These calculated values have been blurred a little, so none is exact

orthorhombic HfO₂ [Pca2₁, No. 29], carbon–carbon complex (CO–CO) by approximate HSE06 (remark: C_O–C_O(+4) may not be converged; a level of C_O–C_O may be missing) => binding energy for (C_O–C_O)⁴⁺ formed from C_O²⁺ + C_O²⁺ (positive if bound) 4.34 eV